ML estimates (not first-principles results)

The (103) surface plane of Pd7BiSb2 (I4/mmm, No. 139) was studied in ML-DFT (r2SCAN), where its surface formation energy equals 0.92 J/m².
The (010) surface plane of Ba3MoN4 (Pbca, No. 61) was studied in ML-DFT (r2SCAN), where its surface formation energy equals 0.58 J/m².
The (110) surface plane of V2MoRe (Fm-3m, No. 225) was studied in ML-DFT (r2SCAN), where its surface formation energy equals 3.26 J/m².
The (010) surface plane of GdBi16Mg7O48 (Fmmm, No. 69) was studied in ML-DFT (r2SCAN), where its surface formation energy equals 1.00 J/m².
The (112) surface plane of TaCo5Si (P4/mmm, No. 123) was studied in ML-DFT (r2SCAN), where its surface formation energy equals 2.39 J/m².
The (011) surface of Sr2GaVRu2Te10 (P2/c) was studied in ML-DFT (r2SCAN), where its surface formation energy equals 0.33 J/m².
The (100) surface plane of ScSi6 (Cmcm, No. 63) was studied in ML-DFT (r2SCAN), where its surface formation energy equals 1.13 J/m².
The (201) surface plane of Ce2Ru3Ir3B4 (P2/m, No. 10) was studied in ML-DFT (r2SCAN), where its surface formation energy equals 2.34 J/m².
The (116) surface plane of SrPd2Al9 (I4_1/amd, No. 141) was studied in ML-DFT (LDA), where its surface formation energy equals 1.07 J/m².
Within ML-DFT (r2SCAN), the (100) surface plane of RbNa3Li12Si4O16 (I4/m, No. 87) is found to have a surface formation energy of 0.89 J/m².
Within ML-DFT (r2SCAN), the (01-12) surface plane of Mo4PdAu3C2 (P-3m1, No. 164) is found to have a surface formation energy of 1.81 J/m².
The (011) surface plane of ZnAl2SnAs4 (P-1, No. 2) was studied in ML-r²SCAN+rVV10, where its surface formation energy equals 0.88 J/m².